Predictions of a model fitted to DFT.

ML-r2SCAN+D4 run on SrIrO4 in C2/c finished: estimated band gap = 0.6 eV
ML-r²SCAN run on CrTi15N16 in Im-3m finished: estimated band gap = 0.0 eV